Estimated by a model fitted to DFT

Pnma YF3(010) on R-3m AgScO2(01-12) | surrogate r²SCAN+rVV10 | work of separation: 0.92 J m-2
Ca₂SnO₄(010) [Pbam] on a BAs(111)B [F4̄3m] substrate | surrogate r²SCAN+rVV10 | work of separation: 2.76 J m-2